1. Sc2HfTaCo4 (R-3m), (02-21) surface: ML-r2SCAN surface energy 2.38 J/m²
2. Ga3V8Al3Ti2Zr2N6 (C2/c): ML-r²SCAN, quasi-harmonic to first order mean linear thermal expansion at 300 K by r2SCAN 8.0 10⁻⁶/K